Machine-learning estimates, not calculations

According to estimated HSE06, a nearest-neighbor pair of lutetium in place of one hafnium atom and substitutional calcium on the hafnium sublattice in HfO2 in Pca21 has a binding energy of the complex formed via Ca_Hf(0) + Lu_Hf(+1) + h⁺ → Ca_Hf–Lu_Hf(+2) of 0.87 eV. According to surrogate HSE06, Al on B's site next to Ba on B's site in h-BN in P63/mmc (remark: shallow levels aren't counted) has a ε(+1/0) above the valence band maximum of 1.76 eV. According to ML-HSE06, interstitial Cu directly beside an extra Li atom between lattice sites in diamond has a charge-conserving binding energy for Cu_i(0) + Li_i(0) → Cu_i–Li_i(0) of 3.08 eV. According to ML-estimated r2SCAN, Sn on N moving with a neighbouring V_N in rock-salt TiN has a migration enthalpy of 4.07 eV. According to ML-predicted HSE06, the Mg_Y substitutional defect and a single Na atom replacing Y side by side in bixbyite Y2O3 has a neutral binding energy of 1.12 eV. According to surrogate r2SCAN, C_int, q = +4 in GeO2 (α-quartz) has a migration barrier of 1.32 eV. At the ML-HSE06 level, migration of interstitial As in SiC in P63mc (4H, charge -1) shows a migration barrier of 1.72 eV. At the surrogate HSE06 level, the V_Mg-F_i pair in rock-salt MgO shows a binding energy evaluated at the conduction band's bottom of -0.46 eV. According to surrogate HSE06, an interstitial F atom paired with the Si monovacancy at nearest-neighbour distance in α-quartz SiO2 in P3221 has a binding energy in the neutral charge state of 2.23 eV. According to ML-estimated HSE06, the nearest-neighbour configuration of Br substituting for N and a single In atom replacing Ga in wurtzite GaN has a complex binding energy, Br_N(+2) + In_Ga(0) → Br_N–In_Ga(+2) of -0.09 eV. According to ML-predicted r2SCAN, diffusing Cr interstitials, q = +3 in orthorhombic Si2N2O has a migration enthalpy of 0.7 eV. At the ML-HSE06 level, one C atom in an interstitial position directly beside an interstitial F atom in SiGe, ordered as zinc blende (the real alloy is random) (remark: shallow levels aren't counted) shows a 0/-1 thermodynamic level below the CBM of 0.6 eV. According to surrogate HSE06, substitutional Y on the Al sublattice beside a C_Al substitution in rhombohedral LaAlO3 has a binding energy for C_Al(+1) + Y_Al(0) → C_Al–Y_Al(+1) of 0.37 eV. According to ML-estimated HSE06, a complex of substitutional Cl on the As site and Al occupying one In site at nearest-neighbour separation in CuAu-I ordered InGaAs2 (an ordered alloy) has a complex binding energy, Al_In(0) + Cl_As(+2) → Al_In–Cl_As(+2) of 0.01 eV. At the ML-HSE06 level, the Ti_Hf-W_Zr pair in HfZrO4 in Pc (an ordered alloy) shows a fixed-charge binding energy for Ti_Hf(-1) + W_Zr(-3) → Ti_Hf–W_Zr(-4) of -0.1 eV. According to surrogate HSE06, one Ta atom in place of a host Zr atom and an extra Co atom between lattice sites on neighbouring sites in monoclinic ZrO2 (remark: shallow levels aren't counted) has a 0/-1 transition level relative to the CBM (downward) of 0.4 eV. According to ML-estimated HSE06, C on In moving with a neighbouring V_In [-2] in InP (zinc-blende) has a long-range migration barrier of 3.21 eV. According to ML-r2SCAN, vacancy-assisted Br on Si sites (with V_Si) in fluorite-type CoSi2 has a migration enthalpy of 2.04 eV. According to ML-HSE06, the Hf monovacancy and interstitial Mn side by side in HfSiO4 in I41/amd has a pair binding energy (v_Hf(-2) + Mn_i(+2) → v_Hf–Mn_i(0)) of 5.61 eV. According to surrogate HSE06, a W atom occupying an In site beside a K_In substitution in InGaZnO4 in P2/m (an ordered alloy) has a fixed-charge binding energy for K_In(-1) + W_In(+3) → K_In–W_In(+2) of 1.48 eV. At the ML-predicted HSE06 level, the As_Al substitutional defect and the Nb-on-Al substitution on neighbouring sites in wurtzite AlN shows a neutral binding energy of 0.94 eV. At the surrogate r2SCAN level, the -4 state of vacancy-assisted Fe on Ti sites (with V_Ti) in TiO2 in P42/mnm (rutile) shows an energy barrier for diffusion (excluding formation) of 1.77 eV. At the surrogate HSE06 level, Ni migration by the interstitial mechanism in GaSb in F-43m (zinc-blende, charge +1) shows a migration energy of 0.26 eV. At the ML-estimated HSE06 level, B on W's site next to Ti on W's site in 2H-WSe2 shows a binding energy (positive if they attract) (B_W(-1) + Ti_W(-2) → B_W–Ti_W(-3)) of -0.56 eV.